Ca6Be4Nb6Si9Ir9(10-12) slab (space group P63/mmc, no. 194); ML-r2SCAN meta-GGA; workfunction: 3.70 eV
KTaW2Si6N12 (space group P-62m); ML-r²SCAN+D4; predicted band gap: 1.64 eV
ZnCdS2(110) slab (space group I-4, no. 82), from the bulk band edges; ML-HSE06 hybrid DFT; IP: 6.69 eV
Nb2CuSi (space group P4/mmm); ML-r2SCAN meta-GGA; ħω_p: 5.09 eV
glassy zirconium tantalum oxide (Ta/(Zr+Ta) = 0.23); ML-r²SCAN+rVV10 (remark: a learned potential made the glass); modulus of elasticity in tension: 130 GPa
glassy hafnium scandium oxide (Sc/(Hf+Sc) = 0.06); ML-r²SCAN+rVV10 (remark: a learned potential made the glass); density: 9.26 g/cm^3
SrCa2LaRh(100) slab (space group P4/mmm, no. 123); ML-r2SCAN meta-GGA; surface energy: 0.59 J m⁻²
NaPF6·H2O(101) slab (space group Pnna, no. 52), from the bulk band edges; ML-r2SCAN meta-GGA; IP: 8.74 eV
glassy GeTiNbLaOx (Ge:Ti:Nb:La = 60:19:11:10); ML-r2SCAN meta-GGA (remark: a learned potential made the glass); zero-frequency dielectric constant: 11.5
interface between Nb(110) and scheelite-type CaMoO4(001); ML-r²SCAN+rVV10 with HSE06 band edges; φBn: 0.56 eV
Y2SiO5(10-1) with an YPt2(100) overlayer; ML-r²SCAN+rVV10 (remark: this method failed a lab check); work of interfacial separation: 1.66 J m⁻²
CuWAs3 (space group R-3, no. 148); ML-r²SCAN+rVV10; modulus of rigidity: 47.8 GPa
Cd3Be11Te14 (space group P-4m2, no. 115); ML-r²SCAN+rVV10, with PBEsol+U's ε∞; low-frequency dielectric constant: 9.5
glassy TiGaOx (Ti:Ga = 63:37); ML-r²SCAN+rVV10 (remark: a learned potential made the glass); energy of formation from the elements: -2.87 eV per atom
Pnma SrZnO2(001) on P42/mnm MgH2(110); ML-r²SCAN+rVV10 (remark: this method failed a lab check); work of interfacial separation: 1.41 J m⁻²
Hf5Fe3 (space group P4/mmm); ML-r2SCAN meta-GGA; ħω_p: 3.28 eV
TiIrRhPt (space group Pmmm, no. 47); ML-r2SCAN meta-GGA; ħω_p: 5.50 eV
N3Fe2C3(11-1) slab (space group P2/m, no. 10); ML-DFT (PBEsol); workfunction: 5.03 eV
PdY on amorphous Al2O3; ML-r2SCAN meta-GGA (remark: a learned potential made the glass; this method failed a lab check); EWF: 3.48 eV
ScSbS3 (space group P21/m), (10-1) surface; ML-r²SCAN+rVV10; IP: 5.57 eV
AlFe3Co2Bi4Rh2O18 (space group Pc, no. 7); ML-r²SCAN+U; modulus of rigidity: 66 GPa
Nd3FeNiS7 (space group P63, no. 173); ML-HSE06 hybrid DFT (remark: 4f levels left out); predicted band gap: 2.17 eV
Cd4Te3Se (space group P-43m, no. 215), Cr(Te) defect; ML-r²SCAN+rVV10 with HSE06 band edges (remark: further charges may be stable); (0/-1) defect level above the top of the valence band: 0.98 eV
AlSnF7 (space group Cmcm), (001) surface, from the bulk band edges; ML-r2SCAN meta-GGA; IP: 11.40 eV
Ag2KPaO4 (space group P21/m, no. 11); ML-r²SCAN+rVV10; average LTC at 300 K excluding isotope scattering, from r2SCAN Boltzmann transport calculations: 3.01 W m⁻¹ K⁻¹
CAS2 (CaAl2Si2O8) (space group P-1, no. 2); ML-r²SCAN+rVV10; predicted band gap: 5.57 eV
HfAu(101) slab (space group P4/nmm, no. 129); ML-DFT (PBEsol); surface energy: 2.08 J m⁻²
ScGe contact to AlN(0001); ML-r²SCAN with HSE06 band edges (remark: this method failed a lab check); φBn: 2.25 eV
amorphous Hf0.8Mg0.2O1.8 on monolayer WSe2; ML-r²SCAN with hybrid band edges (remark: a learned potential made the glass; this method failed a lab check); conduction band discontinuity ΔEc (positive if higher in Hf0.8Mg0.2O1.8): 1.86 eV
CuZn(110)/single-layer BiOI junction; ML-r²SCAN+rVV10; Wad (unrelaxed): 0.34 J m⁻²
InTi5O4Se2 (space group P4/mmm, no. 123); ML-r2SCAN meta-GGA; predicted band gap: 0.00 eV
ScAs contact to AlN(10-10); ML-r2SCAN meta-GGA; γ_int: 2.12 J m⁻²